ML estimates (not calculations).

Calculations on a rhombohedral Sr2NBr(10-14)/cubic Ba2MgWO6(100) heterostructure with ML-r²SCAN+rVV10 with HSE06 band edges yield a valence offset (film less substrate) of 1.98 eV. Calculations on a cubic Cu3TaS4(110)/orthorhombic YFeO3(100) heterostructure, coincidence cell 2 with ML-r²SCAN+rVV10 with HSE06 band edges yield a valence offset (film less substrate) of 1.54 eV.